crystal  symmetry  case  functional  result
Zn5Cr4Co2PdPt4  #139  -  ML-DFT-r2SCAN  incompressibility 164 GPa
CoZrSi  #194  neutral vacant Zr site (Va_Zr), Zr-rich  ML-DFT-r2SCAN  defect formation enthalpy ΔH_f 3.84 eV